{"compound": "Np2S5 (neptunium sulfide)", "space_group": "Cmmm", "method": "ML-r2SCAN+U", "spin polarization of the current [%]": 55}
{"compound": "CaAlSbTe", "space_group": "P31m", "method": "ML-r²SCAN", "phonon free energy at 100 K [meV per atom]": 22}
{"compound": "Li4La3ThS8 (lithium lanthanum thorium sulfide)", "space_group": "R-3m", "method": "ML-r²SCAN", "figure of merit ρ_0λ [×10⁻¹⁶ Ω m²]": 43}
{"compound": "ZrPtPb", "space_group": "Cmcm", "method": "ML-r²SCAN", "imaginary part of the interband dielectric function at 2 eV": 23}
{"compound": "tetragonal CoPt(001)/orthorhombic Sb2Se3(101)", "method": "ML-r2SCAN+rVV10 with HSE06 band edges", "remark": "this method failed a lab check", "hole injection barrier [eV]": 0.6}
{"compound": "InGaAs2 (indium gallium arsenide)", "space_group": "R3m", "system": "missing As atom, at the chemical potential limit most favorable to the defect", "method": "ML-r2SCAN+rVV10 with HSE06 band edges", "remark": "further charges may be stable", "E_form at the VBM (q = -1) [eV]": 2.2}
{"compound": "TiBr (titanium(I) bromide)", "space_group": "C2/m", "method": "ML-r2SCAN+rVV10", "predicted band gap volume deformation potential [eV]": 0.4}
{"compound": "BaRhIrAs2", "space_group": "I-4m2", "method": "ML-r²SCAN", "crystallographic density D_x [g/cm³]": 9.0}
{"compound": "SrPd2", "space_group": "Fd-3m", "method": "ML-r²SCAN", "C44 [GPa]": 39}
{"compound": "Mg5Zn4Cr3Ag4Mo", "space_group": "Immm", "method": "ML-r²SCAN", "C13 [GPa]": 57}
{"compound": "In2Pr2Cu15", "space_group": "R-3m", "method": "ML-r²SCAN", "total density of states (TDOS) at E_F [per eV per atom]": 0.47}
{"compound": "BiRh2O2(SbO4)", "space_group": "I4mm", "method": "ML-r2SCAN and HSE06", "max. polar LO freq. [cm⁻¹]": 707}
{"compound": "NiSiO3 (nickel metasilicate)", "space_group": "C2/c", "method": "ML-r2SCAN+U", "phonon free energy at 100 K [meV per atom]": 87}
{"compound": "Sn16H24Br7Cl", "space_group": "C2/m", "system": "T/K = 300", "method": "ML-r²SCAN", "phononic part of the thermal conductivity [W m⁻¹ K⁻¹]": 0.6}
{"compound": "InAsS", "space_group": "Cm", "method": "ML-HSE06", "sub-gap reflectivity R": 0.26}
{"compound": "C16H12ClFO2Se", "space_group": "P-1", "method": "ML-r2SCAN+rVV10 shifted to the HSE06 gap", "ideal solar cell efficiency for a 0.5 μm thick absorber with direct absorption only [%]": 0}
{"compound": "C15H13N3", "space_group": "P-1", "method": "ML-r2SCAN+rVV10 shifted to the HSE06 gap", "lowest photon energy with direct absorption coefficient α_dir ≥ 10 μm⁻¹ [eV]": 3.4}
{"compound": "Al20Fe2Re3Ru15 intermetallic", "space_group": "Cmcm", "method": "ML-r²SCAN", "total density of states (TDOS) at E_F [per eV per atom]": 0.46}
{"compound": "cubic BaSnO3(110)/SnSe(100) (Pnma)", "method": "ML-r2SCAN+rVV10 with HSE06 band edges", "conduction-band edge of BaSnO3 above that of SnSe [eV]": -1.3}
{"compound": "YMnPb2", "space_group": "P-1", "method": "ML-r²SCAN", "C11 [GPa]": 87}
{"compound": "TaNb5Co2", "space_group": "P-4m2", "method": "ML-r²SCAN", "C11 [GPa]": 377}
{"compound": "Zr2Rh5Mo intermetallic", "space_group": "Pbam", "method": "ML-r²SCAN", "ΔH_f (incl. SOC) [eV/atom]": -0.7}
{"compound": "W6Fe5Ge (tungsten iron germanide)", "space_group": "Cmmm", "method": "ML-r²SCAN", "C13 [GPa]": 190}
{"compound": "YSF", "space_group": "R-3m", "system": "at 300 K", "method": "ML-r²SCAN", "thermal-conductivity-weighted median phonon lifetime [ps]": 7}
{"compound": "BaCa2Se3 (barium calcium selenide)", "space_group": "P-3m1", "method": "ML-r2SCAN+rVV10 and r2SCAN", "frequency of the strongest IR mode [cm⁻¹]": 169}
{"compound": "Hf3Nb3Si4", "space_group": "Amm2", "method": "ML-r²SCAN", "C13 [GPa]": 97}
{"compound": "Y3Mg2ZrAlCu2", "space_group": "P4/mmm", "method": "ML-r²SCAN", "intensity reflection coefficient at 633 nm [%]": 58}
{"compound": "Na6BeCuPd3S8", "space_group": "P-1", "method": "ML-r²SCAN", "effective mass of the hole polaron [m₀]": 4}
{"compound": "CsRbGeSeS2", "space_group": "C2/m", "method": "ML-r²SCAN", "band gap E_g neglecting spin-orbit coupling (r2SCAN) [eV]": 2.4}
{"compound": "UO2(SO4)", "space_group": "P21/c", "method": "ML-r2SCAN + spin-orbit coupling", "spin-splitting strength α in the conduction band [eV Å]": 0.000}
{"compound": "Sc3IrGa5", "space_group": "P-62m", "method": "ML-r²SCAN", "total density of states (TDOS) at E_F [per eV per atom]": 0.29}
{"compound": "VCo2Pt intermetallic", "space_group": "P4/mmm", "method": "ML-r²SCAN", "maximum on-site magnetic moment [Bohr magnetons]": 1.6}